| Crystal | Symmetry | Case | Functional | Remark | Transition level above valence band (+1/0) [eV] |
|---|---|---|---|---|---|
| Ge2SiS4 | P21/c | F on S's site | ML-HSE06 | further charges may be stable | 1.9 |
| Ti3O3N2 | Cmcm, #63 | Li_i | ML-HSE06 | further charges may be stable | 2.8 |
| CdZn3Se4 | P-4m2, #115 | In_Cd | ML-HSE06 | further charges may be stable | 2.1 |
| Be3SiO5 | P4/nmm | interstitial O | ML-HSE06 | further charges may be stable | 1.0 |